Learned estimates of DFT results for real and hypothetical materials

When NiGaF5 in C2/m is calculated with ML-HSE06, the electronic permittivity is 2.2.